# Estimates from a network trained on simulations for real and hypothetical materials (not first-principles results)

When Cu2CaS2 (Pm) is calculated with ML-DFT-r2SCAN (remark: without LO-TO splitting), the maximum zone-center phonon frequency (no LO-TO splitting) is 323 cm⁻¹. We ran ML-DFT-r2SCAN on Sr2IrIn3 (P63/mmc) and found that its estimated VBM–CBM gap is 0.0 eV. We ran an ML model of the study of a defect (r2SCAN, against HSE06's band edges) on H at an interstitial site in Bi6MoO12 (R-3) (remark: further charges may be stable) and found that its defect formation energy for a midgap Fermi level, minimized over the allowed atomic chemical potentials is 0.0 eV. We ran ML-DFT-r2SCAN on C14H20N2O3S (P-1) and found that its r2SCAN high-frequency relative permittivity is 2.7. When RbLiSnF6 (P-31c) is calculated with ML-DFT-HSE06, the estimated VBM–CBM gap is 8.0 eV. When Na2TaSnHg4Ir (P4/mmm) is calculated with ML-DFT-r2SCAN, the plasma frequency is 3.7 eV. When Li11HfP5 (Cm) is calculated with ML-DFT-r2SCAN, the effective mass of electrons is 0.7 m₀. When the (101) surface of MoTcSi2 (P21) is calculated with ML-DFT-r2SCAN, the surface energy is 2.3 J m⁻². When Rb3Y5V2Se2O12 (P21/m) is calculated with ML-DFT-r2SCAN, the r2SCAN high-frequency relative permittivity is 3.9. When B79Fe21 glass (2.656 g/cc) is calculated with ML-r2SCAN+rVV10 (remark: a learned potential made the glass), the Young's modulus E is 372 GPa. We ran ML-DFT-r2SCAN on a (10-11)-oriented surface of CrGe2 (P6222) and found that its workfunction is 4.5 eV. When Na3CrH6 (R-3) is calculated with ML-DFT-r2SCAN, the optical permittivity ε_opt is 3.0. When a (10-1)-oriented surface of Mg3TiTaN5 (P2) is calculated with ML-DFT-r2SCAN, the ionization potential is 4.4 eV. We ran ML-DFT-r2SCAN on a neutral missing N atom in Zr2ReCN (P4/nmm) (N-rich) and found that its formation enthalpy is 3.1 eV. We ran ML-DFT-HSE06 on Sr5LaAl5O15 (Cc) and found that its estimated VBM–CBM gap is 4.9 eV. We ran ML-DFT-r2SCAN on Y3RhIr2Ni2Sn (Amm2) and found that its E_f is -0.7 eV per atom.